Surrogate-model predictions for materials that may not exist

ML-r2SCAN run on Pb2TaO3N (Immm) finished: effective hole mass = 0.5 m_0
ML-r2SCAN+U+rVV10 run on Cl6 Mo1 Na1 Rb1 (No. 149) finished: effective hole mass = 9 m_0
ML-r2SCAN run on As1 F24 Na9 Nb2 (No. 15) finished: effective hole mass = 37 m_0
ML-r2SCAN run on N7 Sc2 U1 Y1 Zn3 (No. 5) finished: effective hole mass = 1.2 m_0
ML-r2SCAN run on Si2As2O7 (Fdd2) finished: effective hole mass = 7 m_0
ML-r2SCAN+rVV10 run on Am1 Cl6 Fr2 (No. 139) finished: effective hole mass = 3.2 m_0
ML-r2SCAN+U run on CaMgZn2Hg2F12 (P-4m2) finished: effective hole mass = 5 m_0
ML-r2SCAN+rVV10 run on B4 H16 Np1 (No. 63) finished: effective hole mass = 12 m_0
ML-r2SCAN+rVV10 run on C40H32Sr2O4 (No. 2) finished: effective hole mass = 10 m_0
ML-r2SCAN+rVV10 run on C7H4AgNO2S2 (P21/c) finished: effective hole mass = 4 m_0
ML-r2SCAN run on B4 Ca1 S7 (No. 31) finished: effective hole mass = 1.8 m_0
ML-r2SCAN+U run on ordered NaSi0.5Ge0.5P2O7 (No. 14) finished: effective hole mass = 7 m_0
ML-r2SCAN run on F4 K1 Pd1 (No. 63) finished: effective hole mass = 1.0 m_0
ML-r2SCAN+rVV10 run on I2 N3 O19 Sm2 Yb1 (No. 2) finished: effective hole mass = 21 m_0
ML-r2SCAN+U run on K4 Na1 O12 Pu3 (No. 12) finished: effective hole mass = 6 m_0
ML-r2SCAN+U+rVV10 run on Cd1 Cl6 Rb1 V1 (No. 5) finished: effective hole mass = 14 m_0
ML-HSE06+SOC run on Cs2 Si1 Te3 (No. 12) finished: effective hole mass = 1.4 m_0
ML-r2SCAN+rVV10 run on K2Te3As4Se8 (P-1) finished: effective hole mass = 1.4 m_0
ML-r2SCAN run on F20 H4 N1 Na3 Si2 (No. 1) finished: effective hole mass = 46 m_0
ML-r2SCAN run on Bi2(SO4)3 (R-3) finished: effective hole mass = 9 m_0
ML-r2SCAN+U run on Ac2 Ba1 O8 W1 (No. 164) finished: effective hole mass = 2.9 m_0
ML-r2SCAN+U run on Na2TiCr2O6 (C2/m) finished: effective hole mass = 6 m_0
ML-r2SCAN run on Sr3TiO6 (P1) finished: effective hole mass = 7 m_0
ML-r2SCAN+rVV10 run on Ca2 N6 Nb1 P1 Sr2 (No. 4) finished: effective hole mass = 2.6 m_0